Machine-learning estimates, not calculations

Q: What does ML-HSE06 give for a nearest-neighbor pair of a Si_C substitution and Mg replacing a C atom in 4H-SiC (remark: shallow levels aren't counted)?
A: The thermodynamic 0/-1 level above the valence band is 1.94 eV.

Task: estimate the ML-estimated HSE06 result for Nb on the Hf sublattice paired with C at a site normally held by Hf at nearest-neighbour distance in o-HfO2 (Pca21).
Answer: binding energy (positive if they attract) (between neutral defects) 0.51 eV